Machine-learning estimates

[ML-r2SCAN with HSE06 band edges] Li2O [Pnma], N substituting for O (remark: further charges may be stable): acceptor ionization energy (0/1−) = 2.60 eV
[ML-r2SCAN with HSE06 band edges] Al8As7Sb [F-43m], Mg substituting for Al (remark: further charges may be stable): acceptor ionization energy (0/1−) = 0.28 eV
[ML-HSE06] Ta2Pd3S8 [Pbam], Ti on Ta's site (remark: further charges may be stable): acceptor ionization energy (0/1−) = 0.22 eV
[ML-HSE06] Cd2SSe [P-4m2], S-on-Cd antisite defect (remark: further charges may be stable): acceptor ionization energy (0/1−) = 1.50 eV
[ML-r2SCAN+rVV10 with HSE06 band edges] RuS4Sn3 [P63mc], S vacancy (remark: further charges may be stable): acceptor ionization energy (0/1−) = 1.04 eV
[ML-HSE06] CaO3Ti [P21/c], O interstitial (remark: further charges may be stable): acceptor ionization energy (0/1−) = 2.72 eV
[ML-HSE06] AgNa2S4Ta [Fddd], W substituting for Ta (remark: further charges may be stable): acceptor ionization energy (0/1−) = 2.79 eV
[ML-HSE06] F10HfSr3 [Cmcm], Hf-on-Sr antisite defect (remark: further charges may be stable): acceptor ionization energy (0/1−) = 8.18 eV
[ML-HSE06] AgInTe3Zn [Cm], Zn-on-In antisite defect (remark: further charges may be stable): acceptor ionization energy (0/1−) = 0.03 eV
[ML-HSE06] GaLiMg2Te4 [Pmn21], Ga vacancy (remark: further charges may be stable): acceptor ionization energy (0/1−) = 1.10 eV
[ML-r2SCAN with HSE06 band edges] B4O12Tl3Y [R32], Mg substituting for Y (remark: further charges may be stable): acceptor ionization energy (0/1−) = 0.96 eV
[ML-HSE06] BaCaMgP2 [Cmc21], Hg on Ca's site (remark: further charges may be stable): acceptor ionization energy (0/1−) = 1.56 eV
[ML-r2SCAN with HSE06 band edges] scheelite-type CaO4Se, H interstitial (remark: further charges may be stable): acceptor ionization energy (0/1−) = 3.32 eV
[ML-r2SCAN with HSE06 band edges] N4Sn3 [Fd-3m], Nd substituting for Sn (remark: further charges may be stable; 4f levels left out): acceptor ionization energy (0/1−) = 0.30 eV
[ML-HSE06] Nb2O5 [C2/c], W substituting for Nb (remark: further charges may be stable): acceptor ionization energy (0/1−) = 3.95 eV
[ML-HSE06] Ga7InO12 [P-1], Sn substituting for In (remark: further charges may be stable): acceptor ionization energy (0/1−) = 4.14 eV
[ML-HSE06] As2CaMg2 [P-3m1], Al substituting for Mg (remark: further charges may be stable): acceptor ionization energy (0/1−) = 1.96 eV
[ML-r2SCAN with HSE06 band edges] Cu10S13Te4 [Cm], P substituting for S (remark: further charges may be stable): acceptor ionization energy (0/1−) = 0.25 eV
[ML-HSE06] Pb4ZrTi3O12 [I4mm], In on Zr's site (remark: further charges may be stable): acceptor ionization energy (0/1−) = 0.02 eV
[ML-HSE06] Cu4MgO5 [P3m1], Cu vacancy (remark: further charges may be stable): acceptor ionization energy (0/1−) = 0.45 eV
[ML-r2SCAN with HSE06 band edges] AlBCaO4 [Ccc2], Mg substituting for Al (remark: further charges may be stable): acceptor ionization energy (0/1−) = 2.17 eV
[ML-r2SCAN+rVV10 with HSE06 band edges] Li2BeGeTe4 [I-4], Be vacancy (remark: further charges may be stable): acceptor ionization energy (0/1−) = 0.52 eV
[ML-HSE06] Ga3AlAs4 [P-43m], Mg on Al's site (remark: further charges may be stable): acceptor ionization energy (0/1−) = 0.04 eV
[ML-r2SCAN with HSE06 band edges] CaGe6N8 [Imm2], N vacancy (remark: further charges may be stable): acceptor ionization energy (0/1−) = 2.70 eV
[ML-HSE06] NaCl-type CuO, C substituting for O (remark: further charges may be stable): acceptor ionization energy (0/1−) = 1.32 eV
[ML-HSE06] Ba2Bi2Ca [Cmc21], K substituting for Ba (remark: further charges may be stable): acceptor ionization energy (0/1−) = 0.04 eV
[ML-r2SCAN with HSE06 band edges] Al5P3Se3 [Pmm2], Se-on-Al antisite defect (remark: further charges may be stable): acceptor ionization energy (0/1−) = 0.80 eV
[ML-HSE06] cubic Mo2O8Zr [P213], H interstitial (remark: further charges may be stable): acceptor ionization energy (0/1−) = 4.44 eV
[ML-HSE06] GeSe2 [I-42d], As substituting for Se (remark: further charges may be stable): acceptor ionization energy (0/1−) = 1.28 eV
[ML-HSE06] Si [Fd-3m], Zr interstitial (remark: further charges may be stable): acceptor ionization energy (0/1−) = 1.15 eV
[ML-r2SCAN with HSE06 band edges] CdCu8S16SiW3 [I-42m], Al substituting for Si (remark: further charges may be stable): acceptor ionization energy (0/1−) = 0.30 eV
[ML-HSE06] cubic Dy2O3, F substituting for O (remark: further charges may be stable; 4f levels left out): acceptor ionization energy (0/1−) = 5.47 eV